Estimated by a model fitted to DFT

bixbyite Y2O3 (Ia-3), P hopping between interstitial positions, +3 charge state
functional: ML-predicted HSE06
migration barrier: 2.01 eV

GaP, F on the P site complexed with In on the Ga site
functional: surrogate HSE06
remark: shallow levels aren't counted
(0/2-) charge transition level above the VBM: 1.93 eV

cubic BAs (F-43m), As on B's site next to a vacancy of As
functional: ML-predicted HSE06
remark: shallow levels aren't counted
(+/0) charge transition level above the VBM: 1.03 eV

ZnSe, W hopping between interstitial positions, +6 charge state
functional: ML-estimated r²SCAN
migration barrier: 1.93 eV

AlN, C on the Al site complexed with a H interstitial defect
functional: ML-estimated HSE06
complex binding energy for EF at midgap (positive = bound): 2.05 eV

InP, Sr hopping between interstitial positions, +2 charge state
functional: ML-predicted r²SCAN
migration barrier: 1.36 eV

monoclinic ZrO2 (P21/c), Cl on O's site next to Li on Zr's site
functional: surrogate HSE06
complex binding energy for Cl_O^+ + Li_Zr^3- ⇌ (Cl_O–Li_Zr)^2- (positive = bound): 2.11 eV

corundum Al2O3 (R-3c), vacancy-mediated I diffusion on the O sublattice, +3 charge state
functional: surrogate r²SCAN
migration barrier: 3.48 eV

wurtzite GaN (P63mc), Ba on Ga's site next to Nb on Ga's site
functional: estimated HSE06
complex binding energy for Ba_Ga^- + Nb_Ga^0 ⇌ (Ba_Ga–Nb_Ga)^- (positive = bound): 0.25 eV

Ge, substitutional Zn complexed with a Cl interstitial defect
functional: estimated HSE06
complex binding energy for EF at the CBM (positive = bound): 0.92 eV

Si, substitutional Ti complexed with a C interstitial defect
functional: surrogate HSE06
complex binding energy for neutral defects (positive = bound): 0.71 eV

monoclinic Ga2O3, Sb on the Ga site complexed with Ti on the Ga site
functional: ML-estimated HSE06
complex binding energy for Sb_Ga^2+ + Ti_Ga^+ ⇌ (Sb_Ga–Ti_Ga)^3+ (positive = bound): -0.62 eV